ML estimates for materials that may not exist (not simulated directly).

ML-DFT-r2SCAN run on ScGaP2O8 (space group R3c) finished: ion-clamped dielectric constant (r²SCAN) = 3.03
ML-DFT-r2SCAN run on Sr3Ge2O7 (space group Pnma) finished: ion-clamped dielectric constant (r²SCAN) = 3.17
ML-DFT-HSE06 run on BiCu2VO6 (space group I-42m) finished: high-frequency relative permittivity = 4.99
ML-DFT-r2SCAN run on Bi3O4Br (space group C2/m) finished: high-frequency relative permittivity = 5.36
ML-r²SCANh run on HfSnPo2O8 (space group Cc) finished: high-frequency relative permittivity = 4.94
ML-DFT-HSE06 run on CuTa2O6 (space group P321) finished: high-frequency relative permittivity = 4.97
ML-HSE06, on the structure from r²SCAN run on CuAs2O6 (space group P-1) finished: high-frequency relative permittivity = 3.37
ML-DFT-r2SCAN run on Ga2Te3 (space group I-4) finished: ion-clamped dielectric constant (r²SCAN) = 9.3
ML-DFT-r2SCAN run on CaGaO2Br (space group C2/m) finished: high-frequency relative permittivity = 3.31
ML-r²SCANh run on Ba6Sr8Sn3O20 (space group R-3) finished: high-frequency relative permittivity = 3.57
ML-DFT-HSE06 run on POF (space group Pbca) finished: high-frequency relative permittivity = 2.49
ML-r²SCANh run on SiB4O8 (space group Cc) finished: high-frequency relative permittivity = 2.76
ML-DFT-HSE06 run on Rb2WF6 (space group C2/m) finished: high-frequency relative permittivity = 2.16
ML-DFT-r2SCAN run on Ag2InGaSe4 (space group I-4) finished: ion-clamped dielectric constant (r²SCAN) = 8.1
ML-r²SCAN and HSE06 run on Lu2Zn6Th2O6S7 (space group C2/c) finished: high-frequency relative permittivity = 5.03
ML-DFT-HSE06 run on FeSb2 (space group Pnnm) finished: high-frequency relative permittivity = 20.9
ML-DFT-HSE06 run on Li2ScCrO5 (space group P4/nmm) finished: high-frequency relative permittivity = 3.78
ML-DFT-HSE06 run on NdRhO3 (space group Pnma) finished: high-frequency relative permittivity = 6.69
ML-DFT-r2SCAN run on CaAlLa3O7 (space group Cmme) finished: ion-clamped dielectric constant (r²SCAN) = 4.05
ML-DFT-HSE06 run on C8H30N4O12P4 (space group P-1) finished: high-frequency relative permittivity = 2.41
ML-DFT-HSE06 run on ZnGaSbTe (space group Pmn21) finished: high-frequency relative permittivity = 10.1
ML-r²SCAN and r²SCAN+rVV10 run on COS (space group R3m) finished: high-frequency relative permittivity = 2.55
ML-DFT-HSE06 run on Ba3AlSe4Cl (space group Pnma) finished: high-frequency relative permittivity = 4.66
ML-DFT-r2SCAN run on LaFe2BiS6 (space group P21/m) finished: high-frequency relative permittivity = 12.5